| formula | theory | interface energy [J/m²] |
|---|---|---|
| Pt2Si/BeTe(001) stack | ML-DFT (r2SCAN) | 1.0 |